Rough figures, taken from calculations and perturbed at random

monoclinic HfO2 in P21/c, La on Hf's site next to Si on Hf's site / approximate HSE (remark: some electrons of La_Hf–Si_Hf(-3) may be the host's own) / transition level above valence band (-1/-3): 4.9 eV
wurtzite GaN in P63mc, F on N's site next to interstitial H / approximate HSE / binding energy (positive if they attract) (F_N(+2) + H_i(+1) → F_N–H_i(+3)): -0.8 eV
α-quartz SiO<sub>2</sub>, gallium–zirconium defect pair (Ga<sub>Si</sub>–Zr<sub>Si</sub>) / approximate HSE / binding energy (positive if they attract) (Ga_Si(0) + Zr_Si(0) → Ga_Si–Zr_Si(0)): 0.19 eV
O1 Zn1, lithium–tin defect pair (Li<sub>Zn</sub>–Sn<sub>Zn</sub>) / approximate HSE (remark: a level of Li_Zn(0) may be missing; Li_Zn probably holds its hole too weakly here) / binding energy (positive if they attract) (between neutral defects): 3.69 eV
Al1 N1, sulfur–vacancy defect pair (S<sub>N</sub>–Va<sub>N</sub>) / approximate HSE (remark: S_N–v_N(+4) may not be converged) / binding energy (positive if they attract) (S_N(+1) + v_N(+3) → S_N–v_N(+4)): -1.37 eV
ordered Hf<sub>0.5</sub>Zr<sub>0.5</sub>O<sub>2</sub> in Pc, tungsten–yttrium defect pair (W<sub>Hf</sub>–Y<sub>Zr</sub>), ordered mixed crystal / approximate HSE (remark: some electrons of W_Hf–Y_Zr(-4) may be the host's own) / transition level above valence band (-3/-4): 5.38 eV
theta-Al<sub>2</sub>O<sub>3</sub>, hafnium–silicon defect pair (Hf<sub>Al</sub>–Si<sub>Al</sub>) / approximate HSE / transition level below conduction band (+2/0): 1.49 eV
ZrO2 in P42/nmc, H migration by the interstitial mechanism, tetragonal, charge -1 / approximate HSE / migration barrier (in all three dimensions): 0.87 eV
4H-SiC, beryllium–chlorine defect pair (Be<sub>Si</sub>–Cl<sub>C</sub>) / approximate HSE / binding energy (positive if they attract) (Fermi level at the conduction band's bottom): 1.81 eV
Si, germanium–phosphorus defect pair (Ge<sub>Si</sub>–P<sub>Si</sub>) / approximate HSE / binding energy (positive if they attract) (Fermi level at mid-gap): 0.06 eV
C-type Y<sub>2</sub>O<sub>3</sub>, germanium–vacancy defect pair (Ge<sub>Y</sub>–Va<sub>Y</sub>) / approximate HSE (remark: the host may rearrange around Ge_Y–v_Y(0)) / binding energy (positive if they attract) (between neutral defects): 3.83 eV
zinc-blende SiGe in F-43m, P on Ge's site next to P on Si's site, an ordered alloy / approximate HSE (remark: P_Ge–P_Si(+2) can rearrange into a lower defect; P_Ge–P_Si can rearrange into a lower defect; P_Si(+1) can rearrange into a lower defect) / binding energy (positive if they attract) (P_Ge(+1) + P_Si(+1) → P_Ge–P_Si(+2)): -0.48 eV
monoclinic Ga<sub>2</sub>O<sub>3</sub>, magnesium–sulfur defect pair (Mg<sub>Ga</sub>–S<sub>O</sub>) / approximate HSE / binding energy (positive if they attract) (between neutral defects): 1.07 eV